Estimates for ideal, clean interfaces

[ML-predicted r2SCAN+rVV10] rhombohedral perovskite PrAlO3 (10-14) on a SiC (110) (F-43m) substrate: interfacial work of separation = 2.9 J m⁻²
[ML-predicted r2SCAN+rVV10] hexagonal WC (10-10) on an orthorhombic PdP2O6 (010) substrate (remark: this method failed a lab check: work of separation): interfacial work of separation = 1 J m⁻²
[ML-predicted r2SCAN+rVV10] Pb (111)/HfSi (111) interface (remark: this method has passed no lab check, and failed one on pairs that react): interfacial work of separation = 1.4 J m⁻²
[ML-predicted r2SCAN+rVV10] Pmmn TaNi3(010) on P4/mmm MnIr(101): interfacial work of separation = 4.5 J m⁻²
[ML-predicted r2SCAN+rVV10] marcasite-type NiSb2 (101) on an antifluorite K2S (111) substrate (remark: this method failed a lab check: work of separation): interfacial work of separation = 0.4 J m⁻²
[ML-predicted r2SCAN+rVV10] oP10-CrB4 (001) on a face-centered cubic Pb (111) substrate: interfacial work of separation = 2 J m⁻²
[ML-predicted r2SCAN+rVV10] face-centered cubic Pd (111) on a β-Li3Sb (111) substrate (remark: this method failed a lab check: work of separation): interfacial work of separation = 1.9 J m⁻²
[ML-predicted r2SCAN+rVV10] tetragonal Mo2N (100) on a B1 NdS (100) substrate: interfacial work of separation = 2 J m⁻²